A fitted model's guesses for real and hypothetical materials (not first-principles results)

## trigonal Al5Be3BiP6 [No. 162]
ML-r2SCAN+rVV10 results
CBM effective mass: 0.36 m0